Estimated by a model fitted to DFT

With ML-predicted DFT-HSE06, we obtain for a fluorine-on-oxygen substitution adjacent to interstitial fluorine (F(O)–F(i)) in zinc oxide a binding energy (positive if they attract) (F_O(+1) + F_i(-1) → F_O–F_i(0)) of 1.1 eV. With ML-estimated DFT-HSE06, we obtain for a scandium-on-silicon substitution adjacent to interstitial sodium (Sc(Si)–Na(i)) in alpha-quartz silica (remark: shallow levels aren't counted) a transition level above valence band (+1/0) of 0.67 eV. Calculations on manganese diffusing interstitially in boron arsenide (F-43m, #216) (zinc-blende, charge state +2) with ML-DFT-r2SCAN yield a migration barrier of 1.87 eV. With estimated DFT-HSE06, we obtain for B on Si's site next to S on N's site in Si2N2O (Cmc21) (remark: shallow levels aren't counted) a transition level above valence band (0/-2) of 6.02 eV. With ML-estimated DFT-HSE06, we obtain for a boron-on-tin substitution adjacent to an iron-on-tin substitution (B(Sn)–Fe(Sn)) in α-tin monoxide (remark: shallow levels aren't counted) a transition level above valence band (+1/0) of 0.37 eV. Calculations on a vacancy of O next to interstitial vanadium (V, which isn't a vacancy) in α-Al2O3 (R-3c) with ML-predicted DFT-HSE06 yield a binding energy (positive if they attract) (Fermi level at mid-gap) of 1.85 eV. Calculations on interstitial Mo next to interstitial Ni in 2H-MoS2 (P63/mmc) with ML-DFT-HSE06 yield a binding energy (positive if they attract) (Mo_i(0) + Ni_i(0) → Mo_i–Ni_i(0)) of 0.41 eV. With surrogate DFT-HSE06, we obtain for a substitutional germanium impurity adjacent to a substitutional zinc impurity (Ge(C)–Zn(C)) in carbon (Fd-3m, #227) a binding energy (positive if they attract) (Ge_C(0) + Zn_C(+1) → Ge_C–Zn_C(+1)) of 1.49 eV. With surrogate DFT-HSE06, we obtain for a chlorine-on-oxygen substitution adjacent to a gallium-on-scandium substitution (Cl(O)–Ga(Sc)) in cubic scandium oxide (Ia-3, #206) a binding energy (positive if they attract) (Cl_O(+1) + Ga_Sc(0) → Cl_O–Ga_Sc(+1)) of 0.94 eV. Calculations on indium-vacancy-assisted migration of indium-site carbon in indium oxide (Ia-3, #206) (bixbyite, charge state -2) with ML-DFT-r2SCAN yield a migration barrier of 2.5 eV. Calculations on a phosphorus-on-oxygen substitution adjacent to a silicon-on-tin substitution (P(O)–Si(Sn)) in cassiterite (tin dioxide) with ML-predicted DFT-HSE06 (remark: shallow levels aren't counted) yield a transition level above valence band (+3/+1) of 1.88 eV. Calculations on a sodium-on-hafnium substitution adjacent to a titanium-on-zirconium substitution (Na(Hf)–Ti(Zr)) in ordered Hf0.5Zr0.5O2 (Pc, #7) (ordered alloy structure) with estimated DFT-HSE06 (remark: shallow levels aren't counted) yield a transition level above valence band (-3/-4) of 4.44 eV.